A fitted model's guesses for materials that may not exist (not simulated directly):

According to ML-BEEF-vdW, on RPBE's structures, a (111) slab of face-centered cubic Ni has a H adsorption energy (BEEF-vdW) of -0.38 eV.

According to ML-RPBE, a (100) slab of HoYRu2B4 (Pmn21, #31) has a DFT-RPBE OH adsorption energy of -1.77 eV.